Estimates from a network trained on simulations:

| Crystal | Method | Remark | Predicted band gap (tail states excluded) [eV] |
|---|---|---|---|
| a-Ge0.08Si0.19As0.3Se0.43 | ML-HSE06 hybrid DFT | a learned potential made the glass | 2.19 |